Estimated by a model fitted to DFT

MnPt(110) deposited on La2TiO5(001) | ML-predicted r2SCAN+rVV10 (remark: this method failed a lab check: work of separation) | separation work: 1.9 J/m^2
R-3m Ba3P2O8(0001) on P63/mmc Al5C3N(0001) | ML-predicted r2SCAN+rVV10 | separation work: 0.5 J/m^2
NdGa2(0001) deposited on NbSi2(0001) | ML-predicted r2SCAN+rVV10 | separation work: 3 J/m^2
P-3m1 SrMg2Sb2(0001) on P-3m1 HfS2(0001) | ML-predicted r2SCAN+rVV10 | separation work: 0.4 J/m^2
PdGa(100) deposited on Ru7B3(10-10) | ML-predicted r2SCAN+rVV10 | separation work: 3.6 J/m^2
FeNi3(100) deposited on cubic C(100) | ML-predicted r2SCAN+rVV10 (remark: this method failed a lab check: work of separation) | separation work: 7 J/m^2
Co2Al9(001) deposited on NaCl(100) | ML-predicted r2SCAN+rVV10 (remark: this method failed a lab check: work of separation) | separation work: 0.3 J/m^2
Sr-terminated SrMoO3(001) (cubic perovskite type)–Ca(111) interface | ML-predicted r2SCAN+rVV10 (remark: this method has passed no lab check, and failed one on pairs that react) | ideal work of separation (W_sep): 1.1 J/m^2